Estimates, from a fitted model

ML-estimated formation energy [eV/atom]:
Li0.89Np0.05B1.95: -0.31
UYb2C6 (#12): -0.27
PuCs2Br6: -2.0
PuGaFe: -0.39
Sc2.95Th0.05Fe5O12: -2.5
U0.8Ti2.2O6: -3.4
U2GeTl4O10: -2.2
Rb2PoBr6: -1.2
NpBO4: -3.1
Np2S5: -1.5
ThTe2: -1.4
At2Br: -0.11
ThBrN: -2.2
UMo2O6: -2.7
UCuO4: -2.5
Ca0.25Np0.75Ta6: 0.01
Li2H2UO5: -2.3
Th2O3 (#164): -3.7
ThCo2: -0.25
C2/m ThZr2O6: -3.9